Neural-network predictions for materials that may not exist

We ran ML-r²SCAN+rVV10 with HSE06 band edges on a tetragonal TiAl(110)/monoclinic HfO2(11-1) stack (remark: this method failed a lab check) and found that its n-type SBH is 1.4 eV.
We ran ML-r²SCAN+rVV10 with HSE06 band edges on an orthorhombic Cu3Sn(001)/trigonal SiO2(10-10) stack (remark: this method failed a lab check) and found that its n-type SBH is 3.9 eV.
When P-6m2 WN(0001) on P63mc AlN(0001)A is calculated with ML-r²SCAN+rVV10 with HSE06 band edges (remark: this method failed a lab check), the n-type SBH is 2.7 eV.
When a cubic ZrW2(100)/tetragonal Ca4Bi2O(001) stack is calculated with ML-r²SCAN+rVV10 with HSE06 band edges (remark: this method failed a lab check), the n-type SBH is 0.5 eV.
We ran ML-r²SCAN+rVV10 with HSE06 band edges on an orthorhombic AuSn4(010)/orthorhombic AlInN2(110) [wurtzite (10-10)] stack, lattice match 2 (remark: this method failed a lab check) and found that its n-type SBH is 0.4 eV.
We ran ML-r²SCAN+rVV10 with HSE06 band edges on a tetragonal TaP(001)/cubic ZnCr2O4(111) stack, lattice match 3 (remark: this method failed a lab check) and found that its n-type SBH is 1.7 eV.
When a tetragonal ZrSiSe(001)/cubic Ca3PN(110) stack is calculated with ML-r²SCAN+rVV10 with HSE06 band edges (remark: this method failed a lab check), the n-type SBH is 1.8 eV.
We ran ML-r²SCAN+rVV10 with HSE06 band edges on Fm-3m Al(111) on Fm-3m SrTe(100), fit 2 (remark: this method failed a lab check) and found that its n-type SBH is 0.9 eV.
We ran ML-r²SCAN+rVV10 with HSE06 band edges on a cubic ScPt3(100)/cubic FeS2(100) stack (remark: this method failed a lab check) and found that its n-type SBH is 0.5 eV.
When a hexagonal Mg(10-10)/orthorhombic InBr(010) stack, lattice match 2 is calculated with ML-r²SCAN+rVV10 with HSE06 band edges (remark: this method failed a lab check), the n-type SBH is 0.4 eV.
When a cubic NdCd(110)/cubic CsF(100) stack, lattice match 2 is calculated with ML-r²SCAN+rVV10 with HSE06 band edges (remark: this method failed a lab check; 4f levels left out), the n-type SBH is 0.6 eV.
When an orthorhombic PtGe(101)/orthorhombic Ag3PS4(010) stack is calculated with ML-r²SCAN+rVV10 with HSE06 band edges (remark: this method failed a lab check), the n-type SBH is 1.2 eV.